Neural-network predictions for known or invented materials.

We ran ML-r²SCAN+rVV10 on MnIn6Bi4Sb2 (R-3) and found that its estimated VBM–CBM gap is 0.00 eV.
When Zr3SiZn2 (P4/mmm, no. 123) is calculated with ML-DFT (r2SCAN), the formation energy per atom is -0.44 eV per atom.
We ran ML-DFT (r2SCAN) on LaCaRh2 (P6_3/mmc, no. 194) and found that its estimated VBM–CBM gap is 0.00 eV.
When cesium metaniobate (R3c, no. 161) is calculated with ML-hybrid DFT (HSE06), the optical dielectric constant is 4.06.
When Fm-3m Ni(111) on P-6m2 GaSe(0001) is calculated with ML-r²SCAN+rVV10 (remark: this method failed a lab check), the ideal work of separation is 0.86 J/m².
We ran ML-DFT (r2SCAN) on ordered Cd0.8Zn0.2S (P6_3mc, no. 186) and found that its optical dielectric constant calculated with r2SCAN is 5.46.
When an isolated Hf solute atom in A15 molybdenum is calculated with ML-DFT (r2SCAN), the solution energy E_sol (elemental solute reference) is -0.06 eV.
We ran ML-DFT (r2SCAN) on Pd-doped Au at 850 K and found that its Gibbs energy of GB segregation is -0.06 eV.
We ran ML-r²SCAN+rVV10 on the Al(111)/single-layer MoSSe (S side down) contact and found that its unrelaxed interfacial cleavage energy is 0.47 J/m².
When the interface between Au(111) and CaF2(110) is calculated with ML-r²SCAN+rVV10 (remark: this method failed a lab check), the ideal work of separation is 0.47 J/m².
We ran ML-r²SCAN with HSE06 band edges on a Li-for-Cd substitution in AgCuCdSiSe4 (I-4, no. 82) (remark: further charges may be stable) and found that its acceptor ionization energy (0/-) is 0.06 eV.
When scandium tellurate (P4_2/mnm, no. 136) is calculated with ML-DFT (r2SCAN), the directionally averaged lattice thermal conductivity κ_l at room temperature for a monoisotopic composition (Peierls–Boltzmann equation, r2SCAN) is 17.7 W m⁻¹ K⁻¹.
We ran ML-r²SCAN+rVV10 with HSE06 band edges on the Cu2MgSiS4(010)/AgCl(110) heterojunction and found that its valence band discontinuity ΔE_v (positive if higher in Cu2MgSiS4) is 0.67 eV.
We ran ML-r²SCAN+rVV10 on InSb3Se6 (P2_1/c, no. 14) and found that its formation energy per atom is -0.37 eV per atom.
We ran ML-hybrid DFT (HSE06) on the (010) surface of AlTaO4 (Pnc2) (from the bulk band edges) and found that its ionization potential is 9.18 eV.
When Li2NaSbTe4 (I-4, no. 82) is calculated with ML-DFT (r2SCAN), the m_h* is 1.00 mₑ.
We ran ML-r²SCAN+rVV10 on the interface between Bi(0001) and polar orthorhombic hafnia-type ZrO2(210) (remark: this method failed a lab check) and found that its ideal work of separation is 0.48 J/m².
We ran ML-DFT (r2SCAN) on Fe5In2Bi (I4/mcm, no. 140) and found that its unscreened plasma frequency is 3.68 eV.
When the (02-3) face of Sr2MgO2(SO4) (P-1, no. 2) (from the bulk band edges) is calculated with ML-hybrid DFT (HSE06), the ionization potential is 7.03 eV.
We ran ML-r²SCAN+rVV10 with HSE06 band edges on the hexagonal CuI(0001)A/BaS3(101) heterojunction and found that its valence band discontinuity ΔE_v (positive if higher in CuI) is 0.75 eV.
When CsCu2HfO4 (Ama2, no. 40) (temperature: 300) is calculated with ML-DFT (r2SCAN), the directionally averaged lattice thermal conductivity κ_l at room temperature for a monoisotopic composition (Peierls–Boltzmann equation, r2SCAN) is 2.21 W m⁻¹ K⁻¹.
We ran ML-hybrid DFT (HSE06) on S2V2O11 (P21/c) (remark: without LO-TO splitting) and found that its highest-frequency Γ mode without LO–TO splitting is 1370 cm^-1.
We ran ML-hybrid DFT (HSE06) on strontium perchlorate (Amm2, no. 38) and found that its estimated VBM–CBM gap is 7.61 eV.
When amorphous Ti81Al19 oxide is calculated with ML-r²SCAN with HSE06's shift (remark: a learned potential made the glass; this method failed a lab check), the estimated optical band gap (Tauc) is 4.05 eV.